* amorphous Si19Ge17Te55Se9: ML-r2SCAN+rVV10 (remark: a learned potential made the glass) elastic modulus (E) 18.7 GPa
* ReI3 (P21/m), O on I's site: ML-r2SCAN+rVV10 with HSE06 band edges (remark: further charges may be stable) (0/+) thermodynamic transition level above the valence band edge 0.24 eV